Crystal; Space group; Case; Method; Remark; Result
Y4FePt3; Pmm2; -; ML-r²SCAN; -; shear modulus 30 GPa
Al0.125Ga0.875As0.375Sb0.625/Ge1−xSnx (x = 0.125) heterojunction, pseudomorphic on In0.125Al0.875As(110); -; -; ML-HSE06 with spin–orbit coupling; this method failed a lab check; electron barrier from the first layer into the second -0.3 eV
Sc3RhO6; Ia-3; N on O's site; ML-DD-RSH-CAM; further charges may be stable; transition level above valence band (0/-1) 2.4 eV
a-Te0.37Ge0.36As0.14Si0.13; -; -; an ML model of a learned potential; -; density 4.9 g/cm³
orthorhombic MoO3 (100)/monoclinic HfSe3 (001) heterojunction; -; -; ML-r2SCAN+rVV10 with HSE06 band edges; -; valence offset (film less substrate) -2.8 eV
Ag2LiS4V; Pmn21; neutral sulfur monovacancy, S-rich limit; ML-r²SCAN; -; formation energy 1.9 eV
Ge2Li4O12Si3; R-3c; -; ML-r²SCAN; -; estimated band gap 5.0 eV
Nb2Ir2Pd5Pt; Pmma; (001) surface; ML-RPBE; -; adsorption energy of H by RPBE -0.3 eV
Ge4Ru (010) surface; Ccce; -; ML-RPBE; -; adsorption energy of C by RPBE 3.8 eV
Re2Ti; P63/mmc; -; ML-r²SCAN; -; phonon-limited resistivity at 300 K 68 μΩ cm
AgNTi2; Cmcm; -; ML-r²SCAN; -; formation energy -1.0 eV per atom
Fm-3m SrCl2(111) on I-42m Zr3GeO8(001); -; -; ML-r2SCAN+rVV10 with HSE06 band edges; -; valence offset (film less substrate) 0.5 eV